Approximate values: calculated results with some random noise added.

The predicted segregation energy E_seg from the bulk for the C_Si defect coordinated to 1 Ti and 4 Si at site 3 in plane 2 of Si/a-Ti0.62Si0.38 junction sample 1, using approximate r²SCAN (VASP, relaxed), is about 0.24 eV.
The approximate r²SCAN+rVV10 with HSE06 band edges conduction band offset E_c(SnS) − E_c(ZrNBr) for the 2D heterostructure tin monosulfide/zirconium nitride bromide is 1.6 eV.
With the approximate r2SCAN meta-GGA functional, the three-dimensional diffusion barrier (upper limit) for Fe migration by the interstitial mechanism in TiO2 (P42/mnm, rutile, charge +3, unpaired electrons: 3) (remark: The test that the top is a first-order saddle didn't settle; If the spin changes on the way, to 5 unpaired electrons, the barrier in r2SCAN could be as low as 0.20 eV; In HSE06 the form with 5 unpaired electrons is 0.30 eV lower, and its own barrier is 0.24 eV) works out to 1.7 eV.
Checked the approximate HSE06 hybrid DFT E_bind (positive means attraction) for neutral defects for F on O's site next to Ga on Hf's site in HfZrO4 (Pc, an ordered alloy) and got about 4.8 eV.
Within the approximate HSE06 hybrid DFT approximation, the E_bind (positive means attraction) for p-type limit, E_F = E_v for a B-on-Si substitution paired with a B-on-C substitution in 3C-silicon carbide (F-43m, cubic) takes the value 1.6 eV.
In this work, the Φ_Bp for the boron arsenide (001)/Lu3Si5 interface (remark: this method failed a lab check: a barrier's change between two contacts on one III–V crystal; this method failed a lab check: a barrier's change between two nitrides or other such compounds on Si or Ge) at the approximate r²SCAN with HSE06 band edges level is about 0.67 eV.
The short answer is that the approximate dielectric-dependent hybrid+SOC valence band offset E_v(β-Al1.25Ga0.75O3) − E_v(β-Al0.75In0.25GaO3) for the β-(AlxGa1−x)2O3 (x = 0.625)/β-AlxIn1−xGaO3 (x = 0.75) interface, pseudomorphic on β-Al1.25Ga0.75O3(010) (remark: this method failed a lab check: barrier for holes) is about -0.28 eV.
Method: approximate r2SCAN meta-GGA; property: metastable (0/1−) charge transition level above the VBM; structure: a vacancy on the Zn sublattice paired with an Al-on-Zn substitution in zinc-blende ZnS; value: 0.19 eV.
For the (0 0 1) in-plane migration barrier of diffusion of La-site Ge via La vacancies in hexagonal lanthanum oxide (P-3m1, trigonal, q = -2) (remark: The lowest form's or the saddle's largest moves, in the smaller cell and then in HSE06, add up to over 0.8 Å, so HSE06's value is less sure), approximate r2SCAN meta-GGA yields about 1.73 eV.
For a system consisting of interstitial H diffusion in ordered crystalline IGZO (P2/m, monoclinic, q = +1), the approximate r2SCAN meta-GGA barrier to migration in the [0 1 0] direction is 0.48 eV.
If approximate r2SCAN meta-GGA is used for interstitial Pd diffusion in rhombohedral lithium tantalate (R3c, rhombohedral, q = +2, unpaired electrons: 2) (remark: If the spin changes on the way, to 0 unpaired electrons, the barrier in r2SCAN could be as low as 1.75 eV; If the spin changes on the way, to 0 unpaired electrons, the barrier in HSE06 could be as low as 1.71 eV), the resulting E_mig for 3D diffusion is about 2.83 eV.
